Properties predicted by machine learning (not simulated directly):

When a CoSi(110)/Ba2ZnO3(010) junction, lattice match 2 is calculated with ML-r²SCAN+rVV10 (remark: this method failed a lab check), the work of separation is 0.72 J m⁻².
We ran ML-r²SCAN+rVV10 with HSE06 band edges on Ir(001)/BeO(10−10) and found that its electron Schottky barrier is 5.86 eV.
We ran ML-r²SCAN+rVV10 on a Se2SnSr2Te2(10-3) slab (P21/m, no. 11) and found that its surface energy γ is 0.42 J m⁻².
When a-Si0.61Te0.39O2 is calculated with ML-r²SCAN with HSE06's shift (remark: a learned potential made the glass; this method failed a lab check), the estimated optical gap E_opt from Tauc extrapolation is 3.93 eV.
We ran ML-r²SCAN+rVV10 on 1L-Bi2Te3 supported on Td-WTe2 and found that its unrelaxed W_sep is 0.25 J m⁻².
When H at an interstitial site in BrSbSi3 (P3m1, no. 156) is calculated with an ML model of the study of a defect (r²SCAN+rVV10, against HSE06's band edges) (remark: further charges may be stable), the ΔHf of the defect at EF = E_VBM + Eg/2 in its most favorable growth limit is 1.44 eV.
When zinc silicate (Pnma, no. 62) is calculated with ML-r²SCAN, the direction-averaged coefficient of linear thermal expansion (CLTE) at 300 K is 2.4 ppm/K.
We ran ML-r²SCAN on calcium pyroniobate (Pna21, no. 33) (remark: without LO-TO splitting) and found that its top zone-centre optical mode is 901 cm-1.
When Ba3PtS4Se2Zr (P1, no. 1) is calculated with ML-r²SCAN, the ε(0) is 16.1.
When Pd(111)/CoSi(110) is calculated with ML-r²SCAN+rVV10 (remark: this method failed a lab check), the work of separation is 3.85 J m⁻².
When monolayer GaTe on Rh(100) is calculated with ML-r²SCAN+rVV10 with HSE06 band edges (remark: this method failed a lab check), the electron Schottky barrier is 0.90 eV.
We ran ML-r²SCAN and r²SCAN+rVV10 on AgAuSe4SnSr (C2, no. 5) and found that its ε_inf is 7.79.
We ran ML-r²SCAN on the (111) surface of In3CoO6 (Ia-3) and found that its ionization potential is 5.74 eV.
We ran ML-r²SCANh on BO6Sc3 (Cmc21, no. 36) and found that its ε(0) is 15.6.
We ran ML-r²SCAN+rVV10 with HSE06 band edges on Fd-3m Ge(110) on Fm-3m RbI(110) and found that its valence band lineup (Ge measured from RbI) is 2.69 eV.
We ran ML-r²SCAN+rVV10 on P21/m ZrSe3(001) on Pm-3m K3AuO(110) (remark: this method failed a lab check) and found that its work of separation is 0.52 J m⁻².
We ran an ML model of a dielectric-dependent hybrid + spin-orbit coupling on β-Al1.5Ga0.5O3/β-Al1.25In0.25Ga0.5O3 on β-Al1.5In0.5O3(001) (remark: this method failed a lab check) and found that its valence band lineup (β-Al1.5Ga0.5O3 measured from β-Al1.25In0.25Ga0.5O3) is -0.07 eV.
We ran ML-r²SCAN+rVV10 with HSE06 band edges on Mo(110)/Sn-terminated SrSnO3(010) and found that its electron Schottky barrier is 0.22 eV.
We ran ML-r²SCAN on MoSi63 (P-43m, no. 215) and found that its rigidity modulus is 64 GPa.
We ran ML-r²SCAN on CuGa2Nb2Pt14 (I4mm, no. 107) and found that its estimated electronic band gap is 0.00 eV.
We ran ML-r²SCAN on the BP(110)/Zr2Ni interface and found that its interface energy per unit area is 0.01 J m⁻².
When an Ag(111)/CuGaSe2(101) junction is calculated with ML-r²SCAN+rVV10 (remark: this method failed a lab check), the work of separation is 0.99 J m⁻².
When AmMgO6Si2 (C2/c, no. 15) is calculated with ML-r²SCAN, the heat of formation is -3.10 eV atom⁻¹.
We ran ML-r²SCAN+rVV10 with HSE06 band edges on Fm-3m VN(100) on Pnma Sb2S3(100) (remark: this method failed a lab check) and found that its electron Schottky barrier is 0.07 eV.